Approximate values: calculated results with some random noise added.

In the case of a substitutional germanium impurity at the yttrium site (GeY) in C-type Y2O3, the metastable (−/0) thermodynamic transition level below the conduction band edge from approximate HSE06 hybrid DFT is 2.46 eV.
The approximate HSE06 hybrid DFT prediction for the metastable (−/0) thermodynamic transition level below the conduction band edge of the oxygen-lanthanum pair (O_i–La_Al) in corundum (Al2O3) is about 3.1 eV.
At the approximate HSE06 hybrid DFT level, the metastable (−/0) thermodynamic transition level below the conduction band edge for a vacancy of O next to interstitial H in α-Al2O3 (R-3c) is about 1.83 eV.
The value we adopt for the approximate HSE06 hybrid DFT metastable (+/2+) thermodynamic transition level below the conduction band edge of the hydrogen-vacancy pair (H_i–Va_O) in rhombohedral LaAlO3 (R-3c) (remark: the atom fills the vacancy) is about 5.1 eV.
The predicted metastable (3−/2−) thermodynamic transition level below the conduction band edge for the oxygen-oxygen pair (O_i–O_i) in monoclinic HfO2 (P21/c), using approximate HSE06 hybrid DFT, is 2.13 eV.
Based on approximate HSE06 hybrid DFT, the metastable donor ionization energy (0/+) for Sn on Si's site next to interstitial Si in diamond cubic Si (Fd-3m) is estimated at about 0.71 eV.
Method: approximate HSE06 hybrid DFT; property: metastable (3−/2−) thermodynamic transition level below the conduction band edge; structure: the tantalum-silicon pair (TaHf–SiHf) in ferroelectric orthorhombic HfO2; value: 0.35 eV.
Next is the indium-gallium pair (InCd–GaCd) in CdTe, where approximate HSE06 hybrid DFT puts the metastable (+/2+) thermodynamic transition level below the conduction band edge at 0.96 eV.
Property: metastable (2−/−) thermodynamic transition level below the conduction band edge; system: Ga on Sn's site next to Ga on Sn's site in α-SnO (P4/nmm); approximate HSE06 hybrid DFT value: about 0.4 eV.
For the titanium-magnesium pair (TiZr–MgZr) in monoclinic ZrO2, the metastable (−/0) thermodynamic transition level below the conduction band edge expected from approximate HSE06 hybrid DFT is about 3.7 eV.
For the hydrogen-vacancy pair (H_i–Va_Ge) in alpha-quartz GeO2 (remark: v_Ge–H_i can rearrange into a lower defect), the metastable (2−/−) thermodynamic transition level below the conduction band edge at the approximate HSE06 hybrid DFT level of theory is 1.45 eV.
The approximate HSE06 hybrid DFT metastable donor ionization energy (0/+) for the vacancy-fluorine pair (VO–FO) in hexagonal La2O3 (P-3m1) is about -0.24 eV.
For C on Al's site next to Ga on Al's site in alpha-Al2O3 (R-3c), the metastable donor ionization energy (0/+) at the approximate HSE06 hybrid DFT level of theory is 3.04 eV.
